Estimated by a model fitted to DFT

| Crystal | Method | Remark | Ideal work of separation [J/m2] |
|---|---|---|---|
| Mo(100)/ferroelectric orthorhombic HfO2(110) stack | ML-predicted r2SCAN+rVV10 | this method failed a lab check: work of separation | 2.28 |
| Pm-3m FeCo(110) on P-3m1 Mg3Sb2(10-11) | ML-predicted r2SCAN+rVV10 | this method failed a lab check: work of separation | 1.86 |
| SrMg2Bi2(0001)/cubic CuI(110) stack | ML-predicted r2SCAN+rVV10 | - | 0.49 |
| ZnSnP2(110)/SrSnO3(001) stack | ML-predicted r2SCAN+rVV10 | - | 1.39 |
| Cu2GeTe3(010)/PtCoO2(01-12) stack | ML-predicted r2SCAN+rVV10 | - | 1.21 |
| TiSi(210)/Fe2O3(10-11) stack | ML-predicted r2SCAN+rVV10 | this method failed a lab check: work of separation | 2.28 |
| TiAl3(112)/VN(100) stack | ML-predicted r2SCAN+rVV10 | - | 1.98 |
| Pmc21 AlInN2(010) [wurtzite (10-10)] on C2/c Nb2O5(100) | ML-predicted r2SCAN+rVV10 | - | 1.19 |
| cubic GaN(110)/Ca4As2O(101) stack | ML-predicted r2SCAN+rVV10 | - | 1.36 |
| ZrIr3(110)/PtIn2(110) stack | ML-predicted r2SCAN+rVV10 | - | 3.26 |
| NdGa2(0001)/Rh(110) stack | ML-predicted r2SCAN+rVV10 | - | 4.49 |
| P63/mmc La(0001) on Fm-3m BaF2(111) | ML-predicted r2SCAN+rVV10 | this method failed a lab check: work of separation | 0.64 |
| P63/mmc Ti2GaN(0001) on Fm-3m Co2MnSi(211) | ML-predicted r2SCAN+rVV10 | - | 4.71 |
| CuMnAs(100)/hexagonal Si3N4(0001) stack | ML-predicted r2SCAN+rVV10 | this method failed a lab check: work of separation | 2.3 |
| Mo(110) coating on Pd2Si(11−21) | ML-predicted r2SCAN+rVV10 | this method has passed no lab check, and failed one on pairs that react | 3.97 |
| Mg(10-10)/LaH2(111) stack | ML-predicted r2SCAN+rVV10 | - | 1.09 |
| Ni2B(211)/SrO2(001) stack | ML-predicted r2SCAN+rVV10 | this method failed a lab check: work of separation | 1.75 |
| LiNbO2(0001)/KAgO(101) stack | ML-predicted r2SCAN+rVV10 | - | 1.2 |
| Co2AlSi2(01-11)/monoclinic MoO2(100) stack | ML-predicted r2SCAN+rVV10 | - | 1.68 |
| Al(001) on Mo2B(101) (CuAl2 structure) | ML-predicted r2SCAN+rVV10 | this method has passed no lab check, and failed one on pairs that react | 4.1 |
| SrMg2Sb2(10-11)/CdTe(100) stack | ML-predicted r2SCAN+rVV10 | - | 0.56 |
| Au(001) on MgCO3(10−14) (calcite structure) | ML-predicted r2SCAN+rVV10 | this method failed a lab check: a work of adhesion's change between two substrates | 0.45 |
| ZrSi2(010)/Ba3In2O6(001) stack | ML-predicted r2SCAN+rVV10 | this method failed a lab check: work of separation | 1.74 |
| Cu3Au(110)/Rb2ZnCl4(010) stack | ML-predicted r2SCAN+rVV10 | this method failed a lab check: work of separation | 0.43 |